Estimates from a network trained on simulations for real and hypothetical materials (not simulated directly):

A neutral missing copper atom in Ag1 Cu1 Ga2 Se4 in I-4 (in the copper-rich limit) was studied in ML-r2SCAN, where its formation energy equals 0.22 eV.
The (120) surface of Al1 Hf2 In2 Mg10 V1 in Pmmm was studied in ML-r2SCAN, where its surface energy equals 1.03 J/m².
Within ML-r2SCAN, Co1 Ge2 H1 Tb2 in P4/mbm is found to have a resistivity at 300 K of 55 μΩ cm.
Within ML-HSE06, Gd on Ca's site in Ca2PF in P21/c (remark: further charges may be stable; 4f levels left out) is found to have a transition level above valence band (+1/0) of 2.09 eV.
Al and Ag on each other's sites in Ag2 Al2 La1 in P-3m1 (charge: 0) was studied in ML-r2SCAN, where its energy to exchange two nearby atoms equals 0.25 eV.
Ba2 S2 Se2 Si1 in P21/m (300 K) was studied in ML-r2SCAN, where its isotopically pure lattice thermal conductivity equals 1.15 W/(m K).
Within ML-r2SCAN+rVV10, a dilute Zn solute in Ti in R-3m is found to have a heat of solution from its element of -0.19 eV.
F2 Sc1 in P21/c was studied in ML-r2SCAN, quasi-harmonic to first order, where its mean linear thermal expansion at 300 K by r2SCAN equals 12.9 10⁻⁶/K.
Fe1 Mg2 Pd4 Sc1 in R-3m was studied in ML-r2SCAN, where its bulk modulus equals 120 GPa.
Within ML-r2SCAN with HSE06 band edges, Ni2In3 on β-Ga2O3(001) (remark: this method failed a lab check) is found to have an electron barrier of 0.96 eV.
Within ML-RPBE, the (20-1) surface of Ba4 Ni1 S8 in C2/m is found to have an adsorption energy of O by RPBE of 1.20 eV.
C6H6N4Ni in Pbcn was studied in ML-r2SCAN (remark: without LO-TO splitting), where its highest zone-center phonon frequency equals 3265 cm⁻¹.
Ga2 La1 Mg1 Zn1 in I-4m2 was studied in ML-r2SCAN, where its estimated band gap equals 0.00 eV.
Cl8 Cs3 K1 Zn2 in P21/c was studied in ML-HSE06, where its electronic permittivity equals 2.55.
Cu2 Pd1 Rh1 in I-4m2 was studied in ML-r2SCAN, where its plasma frequency equals 4.81 eV.
A neutral missing sulfur atom in Np1 Rh2 S6 Tl2 in C2/m (in the sulfur-rich limit) was studied in ML-r2SCAN, where its formation energy equals 2.25 eV.
Na11LiAl4F24 in R-3 was studied in ML-r2SCAN, where its hole mass equals 35 m_e.
Within ML-r2SCAN+rVV10, amorphous B70Hf30 oxynitride with 55% N (remark: a learned potential made the glass) is found to have a formation energy of -1.89 eV/atom.
Within ML-PBEsol, a neutral missing hafnium atom in Co2 Hf1 Rh1 in P4/mmm (in the hafnium-rich limit) is found to have a formation energy of 4.30 eV.
Within ML-r2SCAN+rVV10 with HSE06 band edges, Hf(0001) on AlF3(10−10) (rhombohedral trifluoride structure) is found to have an electron barrier of 3.18 eV.
P63/mmc Zr(0001) on P6/mmm NdGa2(0001) was studied in ML-r2SCAN+rVV10 (remark: this method failed a lab check), where its work of separation equals 3.45 J/m².
Within ML-r2SCAN, ZnB2Se4 in I-42m (at 300 K) is found to have an isotopically pure lattice thermal conductivity of 14.0 W/(m K).
Within ML-r2SCAN+rVV10, a neutral S vacancy in LaTiSbS6 in P21/c (S-rich) is found to have a formation energy of 0.42 eV.
the Ag(In) alloy at 550 K was studied in ML-r2SCAN, where its free energy of segregation to grain boundaries equals -0.13 eV.